Estimates, from a fitted model

# ML-estimated band gap [eV]; ML-estimated thermal conductivity k [W/mK]; ML-estimated Debye temperature [kelvins]; ML-estimated volume per atom [Å³]; ML-estimated formation enthalpy [eV atom⁻¹]
Ag2SnTe3: 0.23 0.57 140 32.1 -0.15
BaAs2Ge: 0.85 2.42 210 28.1 -0.68
Lu₀.₀₁Ga₁.₉₉Se₂.₉₉: 2.20 1.79 240 24.6 -0.85
Ba₃Bi₂S₁₁TeTi: 1.43 0.54 210 27.0 -1.17
Ba₃Cr₁.₉₂Fe₀.₀₈S₇: 1.18 0.96 240 25.2 -1.63
KVNa₂S₄: 2.19 1.17 230 24.8 -1.20
PtSe: 0.76 11.3 190 20.7 -0.32
Al₀.₉Ga₀.₁As₀.₆₅Sb₀.₃₅: 1.70 11.3 340 24.8 -0.45
Lu₀.₈₉Nd₀.₁₁VO₄: 3.70 6.8 400 13.13 -3.15
Li₀.₀₆Na₀.₉₄Cd₄As₃: 0.48 1.47 190 24.3 -0.25
NdV₀.₇P₀.₃O₄: 3.48 3.55 410 13.55 -3.21
Cd3AgPSe0.6S5.4: 2.37 0.70 220 22.9 -0.55
MnI₂O₄: 2.62 1.75 230 17.00 -0.90
NaSnPS4: 2.52 0.98 220 24.0 -0.66
Sr₂.₉₁La₀.₀₉Sb₂.₃₇Ge₀.₆₃Se₈: 1.06 0.457 200 28.1 -1.10
Li2Pt0.9Ir0.1O3: 1.25 4.85 380 9.28 -1.51
Cd₂SO₅: 4.42 2.43 300 13.20 -1.56
Eu₂Nd₆Sr₂Te₃Se₁₀: 1.47 0.91 210 28.8 -2.12
Ti₀.₉₅Mo₀.₀₅ErO₃: 1.30 2.99 460 11.53 -3.58
RuAs₀.₈₄Sb₁.₁₆: 0.46 10.4 390 19.12 -0.27
MnC2(ON)2: 4.59 3.68 340 13.02 -0.76
Bi₉I₂Cl₃O₁₁: 2.47 0.80 180 20.1 -1.26
Ca0.9Zn0.1O: 6.18 5.9 600 13.52 -3.14
VRbK₂S₄: 2.29 1.02 200 29.1 -1.29
CsAg₂.₅₅Na₀.₄₅Se₂: 1.04 0.249 150 26.6 -0.64
Mg(LaS2)2: 2.87 1.51 290 23.4 -2.24
K₄Tc₀.₈Hg₀.₂Se₄HO₀.₅: 1.53 0.68 160 28.4 -1.03
GdCs₃Cl₆: 5.78 0.78 150 37.8 -2.45
Li₀.₈H₀.₂B₃O₅: 7.55 3.76 660 8.97 -2.61
Eu₂B₅IO₉: 3.11 3.27 390 13.22 -2.83
Zr₀.₂₅V₀.₇₅C₁₂: 1.60 51 860 9.28 0.04
HoNaS₂O₈: 7.34 2.52 390 12.57 -2.33